# Predictions of a model fitted to DFT for possibly hypothetical materials (not simulated directly)

We ran ML-r²SCAN+rVV10 on Fm-3m GeTe(110) on P42/nmc HgI2(001) (remark: this method failed a lab check) and found that its work of separation is 0.25 J/m².

We ran ML-r²SCAN+rVV10 on P-6m2 WC(10-10) on P-421m BaSe3(100) (remark: this method failed a lab check) and found that its work of separation is 1.32 J/m².

When Pm-3m VIr3(100) on P63/mmc Re(10-10) is calculated with ML-r²SCAN+rVV10 (remark: this method failed a lab check), the work of separation is 6.29 J/m².

We ran ML-r²SCAN+rVV10 on YbIn(100) [Pm-3m] deposited on AlInP2(001) [P-4m2] [zincblende (100)] (remark: this method failed a lab check) and found that its work of separation is 2.06 J/m².

We ran ML-r²SCAN+rVV10 on Ba3SiO5(110) [I4/mcm] deposited on NiO(100) [Fm-3m] (remark: this method failed a lab check) and found that its work of separation is 1.20 J/m².

When P63mc CdS(10-10) on Pm-3m SrZrO3(100) is calculated with ML-r²SCAN+rVV10 (remark: this method failed a lab check), the work of separation is 0.87 J/m².

We ran ML-r²SCAN+rVV10 on VN(100) [Fm-3m] deposited on In4Sn3O12(001) [P-1] (remark: this method failed a lab check) and found that its work of separation is 1.78 J/m².

We ran ML-r²SCAN+rVV10 on Co(110) [Fm-3m] deposited on YCuS2(100) [Pnma] (remark: this method failed a lab check) and found that its work of separation is 1.67 J/m².

We ran ML-r²SCAN+rVV10 on FeNi3(100) [Pm-3m] deposited on SrTiN2(001) [P4/nmm] (remark: this method failed a lab check) and found that its work of separation is 1.64 J/m².

We ran ML-r²SCAN+rVV10 on Zr(0001) [P63/mmc] deposited on LiH(100) [Fm-3m] (remark: this method failed a lab check) and found that its work of separation is 1.31 J/m².

When R-3m RbSmS2(10-14) on Ia-3 La2O3(110) is calculated with ML-r²SCAN+rVV10 (remark: this method failed a lab check), the work of separation is 0.98 J/m².

We ran ML-r²SCAN+rVV10 on La2O3(110) [Ia-3] deposited on AgAuF4(100) [I4/mcm] (remark: this method failed a lab check) and found that its work of separation is 1.22 J/m².